These calculated values have been blurred a little, so none is exact

{"formula": "low quartz (SiO2)", "case": "F interstitial directly beside the S-on-O substitution", "xc": "approximate HSE06", "remark": "F_i can rearrange into a lower defect", "binding energy (positive if they attract) (S_O(0) + F_i(-1) → S_O–F_i(-1)) [eV]": 0.55}